According to ML-r²SCAN, Sc2In4As3P3 (space group P3m1) has a bulk modulus of 69 GPa.

According to ML-GGA-PBEsol, Ca2Ga2O5 (space group Ima2) has a bulk modulus of 136 GPa.

At the ML-r²SCAN level, Os4SmB4 (space group P4_2/n) shows a bulk modulus of 276 GPa.

At the ML-r²SCAN level, TeSe2SI2 (space group P-6m2) shows a bulk modulus of 13 GPa.

According to ML-r²SCAN, Sn2Au9Ba3 (space group Immm) has a bulk modulus of 65 GPa.

At the ML-r²SCAN level, Cu2HfP2 (space group P-3m1) shows a bulk modulus of 139 GPa.

According to ML-r²SCAN, Sn3HfO8 (space group Pmn2_1) has a bulk modulus of 211 GPa.

According to ML-r²SCAN, Ni6Ga15La2Sr (space group C2/m) has a bulk modulus of 96 GPa.